Surrogate-model predictions for real and hypothetical materials (not calculations).

| crystal | method | remark | unrelaxed work of adhesion [J/m²] |
|---|---|---|---|
| crystalline Au$_3$Ni/a-HfO$_2$ stack | ML-r2SCAN | a learned potential made the glass | 0.84 |
| Ru$_3$Ta/a-HfSiO$_4$ stack | ML-r2SCAN | a learned potential made the glass | 1.39 |
| crystalline Ru$_3$Be/a-ZrO$_2$ stack, with 2 interfacial O atoms per nm² | ML-r2SCAN | a learned potential made the glass | 2.23 |
| CuPt/a-Al$_2$O$_3$ stack | ML-r2SCAN | a learned potential made the glass | 1.36 |
| crystalline Zr$_3$MoN$_4$/a-HfSiO$_4$ stack, with 4.5 interfacial O atoms per nm² | ML-r2SCAN | a learned potential made the glass | 3.46 |
| largely disordered PbTa on amorphous HfSiO4 with 4.5 O/nm² between them | ML-r2SCAN | a learned potential made the glass | 1.18 |
| crystalline CaTiN$_2$/a-ZrO$_2$ stack | ML-r2SCAN | a learned potential made the glass | 2.67 |
| CdBa/a-ZrO$_2$ stack | ML-r2SCAN | a learned potential made the glass | 2.30 |
| Mg3La on amorphous HfO2 with 2 O/nm² between them | ML-r2SCAN | a learned potential made the glass | 2.86 |
| crystalline Re on amorphous HfSiO4 | ML-r2SCAN | a learned potential made the glass | 1.24 |
| NiAg on amorphous ZrO2 | ML-r2SCAN | a learned potential made the glass | 0.70 |
| crystalline NiPt on amorphous HfO2 | ML-r2SCAN | a learned potential made the glass | 1.42 |